About these data: all values are estimated by a machine-learned model of the named method and are neither calculated nor measured. Some random noise has been added.

With the ML-estimated HSE06 functional, the interstitial binding energy (relative to the existing neutral cluster and a distant neutral interstitial, positive if bound) for the defect in diamond-cubic Ge (Fd-3m) made by adding the Pt_i defect to a complex of one vacancy and one Mg on adjoining lattice sites works out to 3.0 eV.
Using ML-estimated HSE06, we find that the defect binding energy (pair and separate parts all uncharged, positive means bound) for Ca substituting for Mo immediately neighbouring an extra Pt atom on the monolayer in 1L MoSe₂ is about 2.83 eV.
Question: For the S-Mo pair (S<sub>N</sub>–Mo<sub>i</sub>) in hexagonal boron nitride, what is the pairing energy (positive means attraction) for neutral pair from neutral constituents in ML-estimated HSE06? Answer: about 1.07 eV.
ML-estimated r2SCAN predicts the interfacial segregation energy for the C-on-Si substitution at the buried interface of Ta₂Co-covered Si (001) (remark: an idealized interface) to be -1.19 eV.
